Rough figures, taken from calculations and perturbed at random

We ran approximate HSE06 on a nearest-neighbor Va_Zr–W_Hf pair in ordered Hf₀.₅Zr₀.₅O₂ (Pc, monoclinic) (an ordered alloy) (remark: a level of W_Hf–v_Zr may be missing) and found that its transition level above valence band (-3/-4) is 5.04 eV.